Crystal & Space group & Theory & Remark & Predicted absorption onset energy minus bandgap [eV] \\
\hline
Sr₂Ge₃S₈ & C2/m & ML-r2SCAN+rVV10 shifted to the HSE06 gap & - & 0.349 \\
CaRa₈P₆ & P1 & ML-r2SCAN+rVV10 shifted to the HSE06 gap & - & 0.261 \\
GdLiCs₂F₆ & Fm3̄m & ML-r2SCAN shifted to the HSE06 gap & - & 0.157 \\
Cu₂ScYTe₄ & P3̄ & ML-r2SCAN shifted to the HSE06 gap & - & 0.543 \\
Pb₂SrO₂Cl₂ & C2/m & ML-r2SCAN+rVV10 shifted to the HSE06 gap & - & 0.194 \\
Hg₃SrF₈ & Pm3̄m & ML-r2SCAN shifted to the HSE06 gap & - & 1.168 \\
Zn₂MgSrO₄ & I4̄2m & ML-r2SCAN shifted to the HSE06 gap & - & 0.101 \\
LiRb₂I₃ & Cmmm & ML-r2SCAN shifted to the HSE06 gap + SOC & - & 0.079 \\
VLaS₄ & P1̄ & ML-r2SCAN+rVV10 shifted to the HSE06 gap & - & 0.152 \\
C12H10BrAgO & P-1 & ML-r2SCAN+rVV10 shifted to the HSE06 gap & - & 0.100 \\
CuHoS₂ & Pnma & ML-r2SCAN shifted to the HSE06 gap & 4f levels left out & 0.332 \\
Rb2KLuP2 & Ibam & ML-r2SCAN+rVV10 shifted to the HSE06 gap & - & 0.523 \\
Ta₂LuEuO₇F₂ & C2/m & ML-r2SCAN shifted to the HSE06 gap & - & 0.032 \\
TiCaGe₂O₇ & Pa3̄ & ML-r2SCAN shifted to the HSE06 gap & - & 0.092 \\
ZrCuTeO₆ & C2/c & ML-r2SCAN shifted to the HSE06 gap & - & 0.094 \\
CaSrNa₂SbPS₈ & P1̄ & ML-r2SCAN+rVV10 shifted to the HSE06 gap & - & 0.165 \\
NaSeO₂F & P2₁/m & ML-r2SCAN shifted to the HSE06 gap & - & 0.134 \\
silver zinc phosphate & I4̄ & ML-r2SCAN shifted to the HSE06 gap & - & 0.999 \\
RuCdF₆ & R3̄ & ML-r2SCAN shifted to the HSE06 gap & - & 0.063 \\
strontium perrhenate & P3̄m1 & ML-r2SCAN shifted to the HSE06 gap + SOC & - & 0.074 \\
Co₂ZnTiO₆ & Cmcm & ML-r2SCAN shifted to the HSE06 gap & - & 0.234 \\
Co2WMoO6 & P21/c & ML-r2SCAN+U shifted to the HSE06 gap & - & 0.198 \\
TaCrCsO₆ & Ima2 & ML-r2SCAN shifted to the HSE06 gap & - & 0.076 \\
NaGeTe2 & P-1 & ML-r2SCAN+rVV10 shifted to the HSE06 gap & - & 0.342 \\